ML-r2SCAN predicts that Ag2HgGeS4 [Pmn21] has a size of hydrostatic d of 0.9 pC/N.

ML-r2SCAN+rVV10 and r2SCAN gives BePt2S3 [I-4m2] a size of hydrostatic d of 0.0 pC/N.

ML-r2SCAN gives ZnCdSi2Ag4S8 [Pna21] a size of hydrostatic d of 0.7 pC/N.

ML-r2SCAN gives SrTeS2 [Pm] a size of hydrostatic d of 15.8 pC/N.

ML-r2SCAN gives YLa(AsO4)2 [I-4m2] a size of hydrostatic d of 0.1 pC/N.

ML-r2SCAN predicts that Mg4P6N12O [I-43m] has a size of hydrostatic d of 0.0 pC/N.

ML-PBEsol+U gives ScCoIrO6 [P42nm] a size of hydrostatic d of 1.0 pC/N.

ML-r2SCAN gives Tl3Ta3O6(BO3)2 [P31m] a size of hydrostatic d of 11.0 pC/N.

ML-r2SCAN+U and HSE06 predicts that Sr3Sb2HfO9 [C2] has a size of hydrostatic d of 2.6 pC/N.

ML-r2SCAN+rVV10 and r2SCAN predicts that AgGa5S8 [P-42m] has a size of hydrostatic d of 0.0 pC/N.

ML-r2SCAN predicts that MgCdGe2As4 [I-4] has a size of hydrostatic d of 0.0 pC/N.

ML-r2SCAN predicts that beryllium selenide (BeSe) [P63mc] has a size of hydrostatic d of 0.3 pC/N.

ML-r2SCAN+rVV10 and r2SCAN gives LiBi5Se8 [P-42m] a size of hydrostatic d of 0.1 pC/N.

ML-r2SCAN+rVV10 and r2SCAN gives dicesium disulfide (Cs2S2) [P-62m] a size of hydrostatic d of 0.1 pC/N.

ML-r2SCAN predicts that V2Cu12Ru4O27 [P21] has a size of hydrostatic d of 1.1 pC/N.

ML-r2SCAN gives Ba6B2SeSO18 [Cm] a size of hydrostatic d of 2.0 pC/N.

ML-r2SCAN gives BiCuO3 [R3] a size of hydrostatic d of 8.1 pC/N.

ML-r2SCAN predicts that InRbO2 [Pna21] has a size of hydrostatic d of 2.8 pC/N.

ML-r2SCAN+rVV10 and r2SCAN gives AlPSeS3 [P1] a size of hydrostatic d of 1.1 pC/N.

ML-PBEsol+U predicts that LiEuAsS4 [Ama2] has a size of hydrostatic d of 2.4 pC/N.

ML-r2SCAN+rVV10 and r2SCAN predicts that CaSrTeS [R3m] has a size of hydrostatic d of 0.6 pC/N.

ML-r2SCAN predicts that In5P3O3 [Pmm2] has a size of hydrostatic d of 2.3 pC/N.

ML-r2SCAN predicts that YCsSe2 [P212121] has a size of hydrostatic d of 0.0 pC/N.

ML-r2SCAN+rVV10 and r2SCAN predicts that MgAl2Ga6Hg3Te16 [Cc] has a size of hydrostatic d of 1.1 pC/N.